Neural-network predictions for materials that may not exist:

At the ML-r²SCAN+rVV10 level, amorphous 54.7PbO·24.2Nb2O5·21.1SiO2 (remark: a learned potential made the glass) shows a density (d) of 5.89 g/cm3. At the ML-DFT-r2SCAN level, amorphous Fe76N24 (remark: a learned potential made the glass) shows a density (d) of 7.10 g/cm3. At the ML-r²SCAN+rVV10 level, a-Si0.55Zr0.45O1.505N0.33 (remark: a learned potential made the glass) shows a density (d) of 3.84 g/cm3. At the ML-r²SCAN+rVV10 level, amorphous 53.5SnO2·16.3In2O3·30.2ZnO (remark: a learned potential made the glass) shows a density (d) of 6.52 g/cm3. According to ML-r²SCAN+rVV10, amorphous 49In2O3·26.9Al2O3·16.3Ga2O3·7.7SiO2 (remark: a learned potential made the glass) has a density (d) of 5.49 g/cm3. According to ML-r²SCAN+rVV10, amorphous Fe74Sc26 oxynitride with 50% N (remark: a learned potential made the glass) has a density (d) of 4.90 g/cm3. According to ML-r²SCAN+rVV10, amorphous 69.9SiO2·15.1P2O5·5.4La2O3·9.6CaO (remark: a learned potential made the glass) has a density (d) of 2.76 g/cm3. At the ML-r²SCAN+rVV10 level, a-Si0.78B0.13Ca0.09O1.23N0.41 (remark: a learned potential made the glass) shows a density (d) of 2.46 g/cm3. According to ML-r²SCAN+rVV10, amorphous 47.7SnO2·28.4MgO·13.6In2O3·10.2BaO (remark: a learned potential made the glass) has a density (d) of 5.90 g/cm3. According to ML-r²SCAN+rVV10, a-Ge54Sb20Se26 (remark: a learned potential made the glass) has a density (d) of 5.25 g/cm3. According to ML-r²SCAN+rVV10, amorphous 67.1ZrO2·17.6Al2O3·15.3GeO2 (remark: a learned potential made the glass) has a density (d) of 4.79 g/cm3. At the ML-DFT-r2SCAN level, Cu68Zr32 metallic glass (remark: a learned potential made the glass) shows a density (d) of 7.89 g/cm3. At the ML-DFT-r2SCAN level, Co82Zr10Ta8 metallic glass (remark: a learned potential made the glass) shows a density (d) of 9.57 g/cm3. At the ML-r²SCAN+rVV10 level, amorphous 60.4La2O3·19.8P2O5·19.8SiO2 (remark: a learned potential made the glass) shows a density (d) of 5.32 g/cm3. At the ML-r²SCAN+rVV10 level, amorphous 26.1In2O3·23.1Ga2O3·26.9WO3·23.9ZnO (remark: a learned potential made the glass) shows a density (d) of 6.26 g/cm3. According to ML-r²SCAN+rVV10, amorphous Ta44Si37Al19 oxide (remark: a learned potential made the glass) has a density (d) of 4.83 g/cm3. According to ML-r²SCAN+rVV10, amorphous Sb oxynitride with 85% N (remark: a learned potential made the glass) has a density (d) of 5.67 g/cm3. According to ML-r²SCAN+rVV10, amorphous 38.9Y2O3·61.1HfO2 (remark: a learned potential made the glass) has a density (d) of 7.10 g/cm3. At the ML-r²SCAN+rVV10 level, a-Sb6Te31Se63 (remark: a learned potential made the glass) shows a density (d) of 4.97 g/cm3. According to ML-r²SCAN+rVV10, amorphous 39.3TeO2·27SnO2·12.4Ga2O3·21.3ZnO (remark: a learned potential made the glass) has a density (d) of 5.70 g/cm3. At the ML-DFT-r2SCAN level, Fe79Ni9B12 metallic glass (remark: a learned potential made the glass) shows a density (d) of 7.58 g/cm3. According to ML-r²SCAN+rVV10, amorphous Se72Y28 oxynitride with 34% N (remark: a learned potential made the glass) has a density (d) of 4.58 g/cm3. According to ML-r²SCAN+rVV10, a-Ti0.6Al0.2B0.13Zr0.07O1.427N0.272 (remark: a learned potential made the glass) has a density (d) of 3.80 g/cm3. At the ML-r²SCAN+rVV10 level, amorphous 48.7SiO2·30.7BaO·14.8PbO·5.8Bi2O3 (remark: a learned potential made the glass) shows a density (d) of 5.06 g/cm3. At the ML-r²SCAN+rVV10 level, a-Lu4Sb44Se52 (remark: a learned potential made the glass) shows a density (d) of 5.44 g/cm3. At the ML-DFT-r2SCAN level, Co40Fe38Nb9B13 metallic glass (remark: a learned potential made the glass) shows a density (d) of 8.08 g/cm3. At the ML-r²SCAN+rVV10 level, a-W20As27Te53 (remark: a learned potential made the glass) shows a density (d) of 6.41 g/cm3. According to ML-DFT-r2SCAN, Ir66Li15B19 metallic glass (remark: a learned potential made the glass) has a density (d) of 14.88 g/cm3. At the ML-r²SCAN+rVV10 level, a-Ti0.92Zr0.08O1.505N0.33 (remark: a learned potential made the glass) shows a density (d) of 4.21 g/cm3. At the ML-r²SCAN+rVV10 level, amorphous 32GeO2·32SnO2·29ZnO·7WO3 (remark: a learned potential made the glass) shows a density (d) of 5.64 g/cm3. According to ML-r²SCAN+rVV10, amorphous 76Ta2O5·15Sc2O3·9Al2O3 (remark: a learned potential made the glass) has a density (d) of 6.96 g/cm3. According to ML-r²SCAN+rVV10, a-Ti40Sb35S25 (remark: a learned potential made the glass) has a density (d) of 5.15 g/cm3.